Estimated by a model fitted to DFT

ML-r²SCAN+rVV10 gives R-3m Bi4Se3(0001) on R-3m RbHoSe2(0001) (remark: this method failed a lab check: work of separation) an ideal work of separation of 0.28 J/m^2. ML-r²SCAN+rVV10 gives Fm-3m CsF(110) on F-43m CdS(110) an ideal work of separation of 0.76 J/m^2. ML-r²SCAN+rVV10 gives I4/mmm In(110) on Pnma P2O5(100) (remark: this method failed a lab check: work of separation) an ideal work of separation of 0.27 J/m^2. ML-r²SCAN+rVV10 gives BiTi8O7(010) on a WB2(0001) substrate an ideal work of separation of 3.52 J/m^2. ML-r²SCAN+rVV10 predicts that Y3Ge4(001) on a WC(11-20) substrate has an ideal work of separation of 2.99 J/m^2. ML-r²SCAN+rVV10 predicts that ScTe(10-10) on a Be(0001) substrate has an ideal work of separation of 0.88 J/m^2. ML-r²SCAN+rVV10 predicts that NbSe3(10-1) on a Nb3Pt(110) substrate has an ideal work of separation of 2.55 J/m^2. ML-r²SCAN+rVV10 gives Co2MnSi(111) on a TaGe2(10-10) substrate an ideal work of separation of 4.05 J/m^2. ML-r²SCAN+rVV10 predicts that ZrSi(001) on a Nb6C5(021) substrate has an ideal work of separation of 3.23 J/m^2. ML-r²SCAN+rVV10 predicts that Zr3Te(100) on a Cu3Au(100) substrate has an ideal work of separation of 2.94 J/m^2. ML-r²SCAN+rVV10 predicts that Bi2Te3(0001) on a SrZn2As2(0001) substrate has an ideal work of separation of 0.47 J/m^2. ML-r²SCAN+rVV10 gives α-W(111) on a Pd3S(001) substrate an ideal work of separation of 4.42 J/m^2. ML-r²SCAN+rVV10 gives HoTe(100) on a Ti2GaC(0001) substrate an ideal work of separation of 2.35 J/m^2. ML-r²SCAN+rVV10 predicts that Mo(110) on a LiYF4(101) (scheelite type) substrate (remark: this method failed a lab check: a work of adhesion's change between two substrates) has an ideal work of separation of 0.57 J/m^2. ML-r²SCAN+rVV10 predicts that SrPd2(100) on a Ni3Ge(100) substrate has an ideal work of separation of 3.1 J/m^2. ML-r²SCAN+rVV10 predicts that TaNi2(110) on an IrO2(110) substrate has an ideal work of separation of 3.92 J/m^2. ML-r²SCAN+rVV10 predicts that NiAl(110) on a V3Sb(100) substrate has an ideal work of separation of 3.2 J/m^2. ML-r²SCAN+rVV10 gives ZnSnF6(01-12) on a MgPdF6(0001) substrate an ideal work of separation of 0.13 J/m^2. ML-r²SCAN+rVV10 predicts that Au(111) on a Hf2Ge(112) substrate has an ideal work of separation of 3.62 J/m^2. ML-r²SCAN+rVV10 gives Se(10-10) on a LaBO3(100) substrate an ideal work of separation of 0.46 J/m^2. ML-r²SCAN+rVV10 gives Ir2Si(001) on a Cd(0001) substrate an ideal work of separation of 2.27 J/m^2. ML-r²SCAN+rVV10 predicts that ZrMo2(110) on a Nb(110) substrate has an ideal work of separation of 4.38 J/m^2. ML-r²SCAN+rVV10 gives Fm-3m TiN(100) on I4/mmm SnF4(001) (remark: this method failed a lab check: work of separation) an ideal work of separation of 1.14 J/m^2. ML-r²SCAN+rVV10 gives GaP(111)B on a KYS2(0001) substrate an ideal work of separation of 0.69 J/m^2.